Estimates, from a fitted model

# ML-estimated band gap [eV]; ML-estimated volume per atom [Å³]
RbGaO2 4.88, 16.41
KEuCuO3 1.67, 14.74
Ba0.97Sr0.03O 4.24, 21.2
Sr3MnSi2O9 2.50, 13.22
SrGd4Ti4O15 3.85, 12.03
ordered AlSi0.5Sn0.5S3 2.64, 22.6
Ca4V2(Se2O7)3 3.07, 14.02
GaAs0.93N0.07 1.18, 21.8
Bi1.9Sb0.1Te3 0.17, 33.6
H2Zr6O13 (C2/m) 5.07, 11.47
Li8TiO6 4.52, 8.70
K3BaTiCl9 2.96, 28.5
Li3TeCl 3.84, 20.3
KCd4In4.13Ga0.87Se12 1.88, 28.6
Ga2Zn0.2Ni0.8O4 3.93, 10.20
Na3RhI6 1.37, 35.1
Sr2SmTaO6 4.44, 14.50
ErLiK2Cl6 7.07, 26.3
Sr3Bi1.06N0.8924Br0.0776O0.05 0.89, 28.9
Lu4Cu7O13 1.65, 11.38
Sr2V2FeHO9 1.83, 12.63
AgO2P 3.68, 13.95
Bi(LiTe)3 0.83, 27.0
Cd2HoVO6 3.09, 13.42